Estimates, from a fitted model

# ML-estimated linear thermal expansion coefficient [ppm/K]; ML-estimated highest Γ-point phonon frequency [meV]; ML-estimated formation energy [eV/at.]
Nb₁.₂₇Al₂.₇₃ | 10.0 51.6 -0.41
W₄S₉ | 6.9 56.1 -0.87
Zr₂SN | 8.5 60.7 -1.87
Fe₂PdS₅ | 15.5 51.4 -0.48
K0.25Cs0.75 | 60.3 18.1 -0.05
Mg₆NbTe₁₀ | 14.2 36.7 -0.79
O4SSi | 20.3 148 -2.08
Cu₂SiO₄ | 9.2 118 -1.79
LaHfO₃F | 9.3 87.2 -4.00
LiYb2SnGe2 | 16.7 36.9 -0.65
MnTm₂O₄ | 7.7 78.9 -3.42
Zr₂FeBi₂Ru | 10.7 30.3 -0.43
Ba(ZnN)₂ | 12.1 62.9 -0.46
BO3Sc0.81Yb0.19 | 4.0 165 -3.37
ZrN₀.₀₉₆C₀.₈₆₄ | 7.3 73.5 -1.14
BaRbBr₃ | 35.8 17.9 -2.38
Gd₀.₉₄Y₀.₀₆F₃ | 14.4 62.0 -4.37
Ti2FeC | 9.2 80.3 -0.54
Sc0.01Y0.99H1.9 | 14.0 143 -0.78
CsO₈PrTe₃ | 16.6 95.1 -1.84
Ag₀.₀₄Cu₀.₉₆FeS₂ (#122) | 8.2 44.2 -0.50
Zr₂Dy₂O₇ | 8.7 96.7 -3.83
Na₀.₇₅K₀.₂₅I | 42.9 17.1 -1.54
Tm₂Ge₂S₇ | 8.4 54.6 -1.29
YbPdMn | 15.5 26.6 -0.57
Mg₀.₅₂Fe₀.₄₈O | 11.2 65.2 -2.32
SrCdRuRh (#225) | 12.5 32.4 -0.11